| crystal | space group | method | result |
|---|---|---|---|
| HfI6K2O18 | No. 148 | ML-DFT-r2SCAN | electron mass (along c) 2.33 m_e |
| IrKSn4 | No. 140 | ML-DFT-r2SCAN | interband ε2 (3 eV) 16.6 |